Estimates, from a fitted model

# ML-estimated Debye temperature Θ_D [kelvin]; ML-estimated mean atomic volume [Å³]; ML-estimated modulus of rigidity [GPa]
Rh17S14.55O0.45: 380 15.32 63
Cs2BrCl5: 120 33.6 4.39
ErOs2: 270 17.55 81
SmSiOs: 290 19.32 61
TlCu: 160 19.33 17.9
rhombohedral As0.92Si0.08 (No. 166): 260 22.6 25.7
Al6As: 410 18.42 36.2
CuRh2Se3.56Te0.44: 190 19.38 25.2
HoOs2: 270 17.68 79
CeAuBi: 180 27.0 31.8
Al2Mn: 530 14.20 72
YPd2B2O: 380 12.42 69
Ba2SiAg10Se4S5: 170 22.9 14.8
hexagonal TaGeS2 (No. 194): 270 18.74 38.9
BrInTe5: 150 34.3 11.2
Na23.3Li0.7Si136: 500 19.79 45.8
tetragonal In0.99N0.01 (No. 139): 110 26.1 5.9
TlTe2: 130 33.4 11.3
Ca2As: 320 27.0 32.5
LaZn0.75Al1.25: 310 23.3 38.3
CoSi0.7Sn0.3: 510 12.64 102
EuIr2Ge2: 230 18.23 55
P63/mmc Ti3Ge0.9Sn0.1C2: 710 12.37 131
YFe4Sb12: 310 22.1 57
Ti0.97V0.03O2: 730 10.71 96
HoCu4Al: 340 15.00 52
Sr2CuTe0.66Mo0.34O6: 410 12.50 55
Ti3Al0.7Ga0.3: 470 16.74 57
DyInNi: 250 20.0 35.3
Ti3FeO2: 540 11.69 90
Nb0.8Co0.9La0.1Sb: 370 17.98 77
trigonal Te0.9S0.1 (No. 152): 150 32.5 15.9